Surrogate-model predictions

Sr (111)–Al-terminated 211 MAX-type Nb2AlC (0001) interface / ML-predicted r2SCAN+rVV10 (remark: this method has passed no lab check, and failed one on pairs that react) / work of separation (WoS): 1.7 J m⁻²
NaLuS2 (10-14) [R-3m]/NaTmS2 (10-14) [R-3m] interface / ML-predicted r2SCAN+rVV10 / work of interfacial separation: 1.3 J m⁻²
HoTl (110) [Pm-3m]/Ga2O3 (01-12) [R-3c] interface / ML-predicted r2SCAN+rVV10 (remark: this method failed a lab check: work of separation) / work of interfacial separation: 2.2 J m⁻²
RhTe (10-10) [P63/mmc]/TiSi2 (001) [Fddd] interface / ML-predicted r2SCAN+rVV10 / work of interfacial separation: 2.1 J m⁻²